Compound, Space group, Theory, Hole mass [m_e]
SrMgB2O5, P21/c, ML-r2SCAN, 9.0
Fe3Se4S2, No. 6, ML-r2SCAN, 1.19
FrHgF3, No. 221, ML-r2SCAN, 0.97
BaCuF5, No. 15, ML-r2SCAN, 4.5